Machine-learning estimates (not simulated directly).

Calculations on GdY2In3O9 [P63cm] with ML-HSE06 yield a high-frequency dielectric constant of 3.86.
With ML-HSE06, we obtain for the scandium molybdenum oxide Sc2MoO6 [Pc] a high-frequency dielectric constant of 4.86.
With ML-r2SCAN, we obtain for Si2P2H7 [P21/c] a r2SCAN-calculated ε_inf of 3.16.
With ML-r2SCAN, we obtain for the cesium bismuth fluoride Cs2BiF5 [Cmcm] a high-frequency dielectric constant of 2.38.
Calculations on Au2S3Se [Cmc21] with ML-r2SCAN yield a high-frequency dielectric constant of 9.3.
Calculations on Sc2FePtSb2 [I-42d] with ML-HSE06 yield a high-frequency dielectric constant of 15.9.
With ML-r2SCANh, we obtain for Bi4MgN8Si2Zn [P1] a high-frequency dielectric constant of 7.34.
With ML-r2SCANh, we obtain for CaGe4O10Sr [Pnna] a high-frequency dielectric constant of 3.07.
Calculations on AlLaO6Te [P-31c] with ML-r2SCAN yield a high-frequency dielectric constant of 3.51.
Calculations on the mercury manganese tungsten oxide HgMnWO6 [P312] with ML-HSE06 yield a high-frequency dielectric constant of 5.74.
With ML-r2SCAN, we obtain for As2Cd10Mg7S14 [Fmm2] a r2SCAN-calculated ε_inf of 5.18.
Calculations on the rubidium mercury selenide Rb6HgSe4 [P63mc] with ML-r2SCAN and r2SCAN+rVV10 yield a high-frequency dielectric constant of 3.92.